Rough figures, taken from calculations and perturbed at random.

The approximate DFT-r2SCAN data give the association energy (energy cost of separating the pair) for F_O^1+ + Ti_Hf^0 → (F_O-Ti_Hf)^1+ for O-site F neighboring Hf-site Ti (F_O–Ti_Hf) in ordered Hf0.5Zr0.5O2 (Pc, #7, ordered alloy) as about 0.18 eV.
At the approximate DFT-HSE06 level, the migration barrier height along [0 1 0] for Fe migration by the interstitial mechanism in Ga2O3 (C2/m, β-phase, charge +3, unpaired electrons: 5) is about 0.56 eV.
For the relative energy when substituting for In in the 8th In0.5Ga0.5P atomic layer (main interface site = 0) of Sn_Al, Sn_Ga or Sn_In at the In0.5Al0.5P/In0.5Ga0.5P(001) interface (1.55×10¹⁴ atoms/cm²), approximate DFT-r2SCAN yields 0.0 eV.
For Sb-site Te neighboring H in an interstitial position (Te_Sb–H_i) in GaSb (remark: the host may rearrange around Te_Sb–H_i(0)), the approximate DFT-HSE06 association energy (energy cost of separating the pair) for neutral pair from neutral constituents is 1.77 eV.
With exchange and correlation described by approximate r²SCAN+rVV10 with HSE06 band edges, the CBM of InAs relative to SrIn2P2 for the cubic InAs(110)/hexagonal SrIn2P2(10-10) heterojunction is about -1.6 eV.
Method: approximate DFT-r2SCAN; property: energy difference (Ga site in the 3rd atomic plane of GaAs minus main interface site); structure: interfacial Si occupying Al or Ga lattice sites in the Al0.25Ga0.75As/GaAs(001) heterostructure (1.56×10¹⁴ atoms/cm²); value: about 0.0 eV.
With the approximate DFT-HSE06 functional, the association energy (energy cost of separating the pair) for neutral pair from neutral constituents for Al-site Sc neighboring a missing N atom (Sc_Al–V_N) in AlN works out to about 1.55 eV.
When Ga-site Hf neighboring interstitial O (Hf_Ga–O_i) in beta-Ga2O3 (C2/m, #12) is treated with approximate DFT-HSE06, the association energy (energy cost of separating the pair) for Hf_Ga^1+ + O_i^0 → (Hf_Ga-O_i)^1+ is about 0.8 eV.
Method: approximate DFT-r2SCAN; property: E(solute at interface) − E(solute in bulk In0.5Al0.5As); structure: In0.5Al0.5As on (001) In0.5Ga0.5As with S substitution for As at the interface (1.44×10¹⁴ atoms/cm²); value: -0.1 eV.
[approximate HSE06 + SOC] The CBM of CdS0.4375Se0.5625 relative to ZnTe for the ZnTe–CdS1−xSex (x = 0.5625) heterointerface, pseudomorphic on ZnTe(001) is -1.17 eV.
Using approximate DFT-HSE06, we find that the (1−/3−) thermodynamic transition level above the valence band edge for B on Be's site next to a vacancy of O in wurtzite BeO (P63mc) (remark: B_Be–v_O(-3) can rearrange into a lower defect; B_Be–v_O can rearrange into a lower defect) is about 7.6 eV.
For Y-site Hf neighboring Y-site Hf (Hf_Y–Hf_Y) in bixbyite O3Y2, we find the approximate PBE0 (2+/1+) thermodynamic transition level above the valence band edge to be 5.81 eV.
